# Machine-learning estimates for possibly hypothetical materials

With ML-r2SCAN meta-GGA, we obtain for F in the Pd matrix (T = 450 K) a grain-boundary segregation free energy ΔG_seg of -0.74 eV.
Calculations on Bi in the W matrix (T = 850 K) with ML-r2SCAN meta-GGA yield a grain-boundary segregation free energy ΔG_seg of -2.30 eV.
With ML-r2SCAN meta-GGA, we obtain for Pb in Ir at 600 K a grain-boundary segregation free energy ΔG_seg of -1.31 eV.
Calculations on F in Cu at 450 K with ML-r2SCAN meta-GGA yield a grain-boundary segregation free energy ΔG_seg of -0.99 eV.
Calculations on Bi in the Cu matrix (T = 500 K) with ML-r2SCAN meta-GGA yield a grain-boundary segregation free energy ΔG_seg of -1.04 eV.
Calculations on Pd in the Au matrix (T = 600 K) with ML-r2SCAN meta-GGA yield a grain-boundary segregation free energy ΔG_seg of -0.06 eV.
Calculations on In in Cu at 850 K with ML-r2SCAN meta-GGA yield a grain-boundary segregation free energy ΔG_seg of -0.54 eV.
With ML-r2SCAN meta-GGA, we obtain for O in Ag at 400 K a grain-boundary segregation free energy ΔG_seg of -0.42 eV.